Ga3Ge2 (space group No. 11) by ML-DFT-r2SCAN => cohesive energy 3.24 eV per atom
SrInSnBi (space group No. 47) by ML-r2SCAN+rVV10 => cohesive energy 3.14 eV per atom